Values estimated by a neural network for known or invented materials (not calculations)

With ML-r2SCAN+rVV10 with HSE06 band edges, we obtain for the Cu2O(110)/SiGe(110) interface, lattice match 2 a valence band offset of Cu2O with respect to SiGe of -0.88 eV.

With ML-r2SCAN+rVV10, we obtain for LaCl·2H2O in P21/c (remark: without LO-TO splitting) a highest-frequency Γ mode without LO–TO splitting of 3775 cm⁻¹.

With ML-G0W0@HSE06 with spin-orbit coupling, we obtain for MgZnTe2 in R-3 an estimated VBM–CBM gap of 3.15 eV.

Calculations on La14Hf28Ti5Ir10 in Amm2, No. 38 with ML-r2SCAN yield a formation energy from the elements of -0.35 eV/atom.

With ML-r2SCAN, we obtain for a dilute Ga impurity in Rh in P63/mmc, No. 194 an E_sol relative to the pure solute element of -1.21 eV.

With ML-r2SCAN, we obtain for Sr3Lu3Pa6Bi7O33 in R-3, No. 148 (at 300 kelvin) a lattice thermal conductivity κl in the absence of isotopic disorder of 1.87 W/mK.

Calculations on the (11-20) surface of Cs3Y2(NH2)9 in R-3c (from the bulk band edges) with ML-r2SCAN yield an ionization energy of 3.68 eV.

With an ML model of a dielectric-dependent hybrid + spin-orbit coupling, we obtain for β-Al0.75In0.25GaO3/β-Al1.5Ga0.5O3 on β-In0.25Ga1.75O3(−201) (remark: this method failed a lab check) a valence band offset of β-Al0.75In0.25GaO3 with respect to β-Al1.5Ga0.5O3 of 0.36 eV.